Q: What does ML-r2SCAN with HSE06's shift give for amorphous Ge–P–Se (42 at.% Ge, 36 at.% P and 22 at.% Se) (remark: a learned potential made the glass; this method failed a lab check)?
A: The predicted Tauc gap is 0.61 eV.

Task: estimate the ML-r2SCAN with HSE06's shift result for amorphous TaHfBaOx (Ta:Hf:Ba = 58:23:19) (remark: a learned potential made the glass; this method failed a lab check).
Answer: predicted Tauc gap 4.91 eV

Task: estimate the ML-r2SCAN with HSE06's shift result for amorphous Ge–As–Se (39 at.% Ge, 24 at.% As and 37 at.% Se) (remark: a learned potential made the glass; this method failed a lab check).
Answer: predicted Tauc gap 0.83 eV

Q: What does ML-r2SCAN with HSE06's shift give for amorphous Al71Ni29 oxide (remark: a learned potential made the glass; this method failed a lab check)?
A: The predicted Tauc gap is 4.57 eV.

Task: estimate the ML-r2SCAN with HSE06's shift result for amorphous ZrTiHfNbOx (Zr:Ti:Hf:Nb = 66:25:6:3) (remark: a learned potential made the glass; this method failed a lab check).
Answer: predicted Tauc gap 4.36 eV

Q: What does ML-r2SCAN with HSE06's shift give for amorphous S43Se32Lu25 (remark: a learned potential made the glass; this method failed a lab check)?
A: The predicted Tauc gap is 2.11 eV.

Task: estimate the ML-r2SCAN with HSE06's shift result for amorphous SiMgBOx (Si:Mg:B = 53:39:8) (remark: a learned potential made the glass; this method failed a lab check).
Answer: predicted Tauc gap 6.16 eV

Q: What does ML-r2SCAN with HSE06's shift give for amorphous Ta31Si16Se53 (remark: a learned potential made the glass; this method failed a lab check)?
A: The predicted Tauc gap is 2.00 eV.